Formula, Space group, System, Functional, Result
H33C24NO10, I-4, -, ML-DFT-r2SCAN, "isotope-pure κ_ph at T = 300 K, averaged over directions (BTE, r2SCAN) 1.32 W/(m K)"
Cs2PdP2, "Cmcm, orthorhombic", temperature: 300 K, ML-r²SCAN+rVV10, κ_lat without phonon-isotope scattering 0.84 W/(m K)
Sr3Mn2ZrO9, "P63/mmc, hexagonal", temperature: 300 K, ML-r²SCAN+U, κ_lat without phonon-isotope scattering 3.7 W/(m K)
ZnP2, "Pna21, orthorhombic", -, ML-DFT-r2SCAN, "isotope-pure κ_ph at T = 300 K, averaged over directions (BTE, r2SCAN) 20.5 W/(m K)"